CaBi(PO4)Cl2 in P2_1, #4; ML-r2SCAN+rVV10; average electron effective mass: 1.54 m_0